Formula  Symmetry  Theory  Young's modulus E [GPa]
ordered Hf0.6Zr0.4CuPdAu  Pmmm  ML-r2SCAN  151
Rh6Ag2Zn4Sc3Zr9  P-3m1  ML-r2SCAN  97
Cd2PtCo  P21/m  ML-r2SCAN  94
Ag3Ni2Ba2  C2/m  ML-r2SCAN  49
BaErCd4  P6/mmm  ML-r2SCAN  52
ordered K1.5Na0.5SeO4  P-3m1  ML-r2SCAN  50
Al4Sb3As  P-43m  ML-r²SCAN+rVV10  87
Co2Pd6B  P4/mmm  ML-r2SCAN  153
ordered Hf0.5Ti0.5AlFe6C  F-43m  ML-r2SCAN  229
Cd5TeO4  P3m1  ML-r2SCAN  42
Au4TiMg  C2  ML-r2SCAN  117
Co2RuSe4  P21/m  ML-r²SCAN+rVV10  102